Rough figures, taken from calculations and perturbed at random.

Method: approximate DFT-HSE06; property: E_bind (energy cost of separating the pair) for (Hf_Ga-N_O)^••• from Hf_Ga^• + N_O^••; structure: a Hf–N defect pair (HfGa–NO) in monoclinic gallium oxide; value: -1.2 eV.
The approximate DFT-HSE06 data give the E_bind (energy cost of separating the pair) for (C_Al-Va_Al)^• from C_Al^• + Va_Al^× for C on Al's site next to a vacancy of Al in α-Al2O3 (R-3c) (remark: v_Al can rearrange into a lower defect) as 1.33 eV.
Density functional theory with approximate DFT-HSE06 puts the E_bind (energy cost of separating the pair) for n-type limit, E_F = E_c for a Se–Zn defect pair (SeP–ZnIn) in InP (indium phosphide) at about 0.41 eV.
Result for a vacancy of Sr next to a vacancy of Sr in tetragonal SrTiO3 (I4/mcm) (remark: sensitive to the host's soft mode; the perfect host can distort, which the reference lacks; v_Sr–v_Sr(-4) may not be converged), approximate DFT-r2SCAN level, E_bind (energy cost of separating the pair) for (Va_Sr-Va_Sr)′′′′ from Va_Sr′′ + Va_Sr′′: about -0.03 eV.
Applied to Ge on Al's site next to interstitial H in wurtzite AlN (P63mc), approximate DFT-HSE06 gives the E_bind (energy cost of separating the pair) for p-type limit, E_F = E_v as about -0.40 eV.
With the approximate PBE0 functional, the E_bind (energy cost of separating the pair) for (Ti_Zr-Y_Zr)′′ from Ti_Zr′ + Y_Zr′ for a Ti–Y defect pair (TiZr–YZr) in monoclinic zirconia works out to -0.21 eV.
Note that the approximate DFT-r2SCAN E_bind (energy cost of separating the pair) for (Ga_Mg-Va_Mg)^• from Ga_Mg^• + Va_Mg^× for a Ga–vacancy defect pair (GaMg–VMg) in MgO (magnesium oxide) is 0.1 eV.
The short answer is that the approximate DFT-HSE06 E_bind (energy cost of separating the pair) for (Hf_Ga-Va_Ga)^× from Hf_Ga^• + Va_Ga′ for a Hf–vacancy defect pair (HfGa–VGa) in beta-gallium oxide (C2/m) (remark: Hf_Ga–v_Ga can rearrange into a lower defect; v_Ga can rearrange into a lower defect) is 0.93 eV.
Applied to a vacancy of O next to a vacancy of Sc in cubic Sc2O3 (Ia-3), approximate DFT-HSE06 gives the E_bind (energy cost of separating the pair) for (Va_O-Va_Sc)′′′ from Va_O^× + Va_Sc′′′ as about 0.19 eV.
